# Learned estimates of DFT results for real and hypothetical materials (not calculations)

When an amorphous SiO2/HfO2 gate stack with 50% Be–50% Rb oxide dipole layer is calculated with ML-r2SCAN (remark: a learned potential made the glass; this method failed a lab check; the HfO2 is largely crystalline), the ΔV_th is -1.18 V.
We ran ML-r2SCAN on an amorphous SiO2/HfO2 gate stack with 75% Tl–25% Sc oxide dipole layer (remark: a learned potential made the glass; this method failed a lab check; the HfO2 is largely crystalline) and found that its ΔV_th is -1.00 V.
We ran ML-r2SCAN on an amorphous SiO2/HfO2 gate stack with 50% P–50% W oxide dipole layer (remark: a learned potential made the glass; this method failed a lab check; the HfO2 is largely crystalline) and found that its ΔV_th is -0.35 V.